{"formula": "LaMnIn₄", "sg": "Pmma", "xc": "ML-r2SCAN", "predicted bandgap energy [eV]": 0.00}
{"formula": "a-As₅₉Se₄₁ (at.%)", "xc": "an ML model of a learned potential", "mass density ρm [g cm⁻³]": 4.32}
{"formula": "monolayer WS2 on Os(10-10)", "xc": "ML-r²SCAN+rVV10", "unrelaxed separation energy per unit area [J/m2]": 1.58}
{"formula": "a-As₂₁Se₇₉ (at.%)", "xc": "ML-r²SCAN+rVV10", "remark": "a learned potential made the glass", "energy of formation ΔEf [eV atom⁻¹]": 0.03}